Estimates from a network trained on simulations (not first-principles results):

We ran ML-r2SCAN meta-GGA on TiCu4Si3 [P4/mmm] and found that its wavelength of the reflectance dip is 524 nm. When K3Ca2Cl7 [P6_3/mcm] (T = 300 K) is calculated with ML-r2SCAN+U, the frequency at 90% cumulative lattice thermal conductivity is 208 cm-1. We ran ML-r2SCAN meta-GGA on FAu2Zn [P63/mmc] and found that its mean interband ε″ (800–2500 nm) is 14.5. When Ba3Ga4Ni6P8 [Fddd] is calculated with ML-r2SCAN meta-GGA, the stiffness coefficient c33 is 133 GPa. When Mn9Fe3Te2Se4S6 [P-1] is calculated with ML-r2SCAN and r2SCAN+rVV10, the ionic dielectric constant ε_ion is 5.1. When YSnAl [P6_3mc] is calculated with ML-r2SCAN meta-GGA, the density is 5.28 g/cm3. When V3Ru2Ga2 [R-3m] is calculated with ML-r2SCAN meta-GGA, the K/μ is 1.98. We ran ML-r2SCAN with spin–orbit coupling on double perovskite tricalcium tungstate and found that its coefficient α of the linear-in-k spin splitting in the conduction band is 0.0000 eV Å.